Machine-learning estimates, not calculations

compound  functional  remark  work of separation [J/m²]
film of YH2(111) (Fm-3m) on SnTe(100) (Fm-3m)  ML-estimated r²SCAN+rVV10  this method failed a lab check: work of separation  1.25
film of NbIr3(111) (Pm-3m) on MgAg(110) (Pm-3m)  ML-estimated r²SCAN+rVV10  -  3.37